Approximate values from a learned model for materials that may not exist

GaSb/Al0.875Ga0.125Sb heterojunction (substrate: AlAs0.0625Sb0.9375(001)) by ML-HSE06 + SOC -> estimated Eg(GaSb) 0.52 eV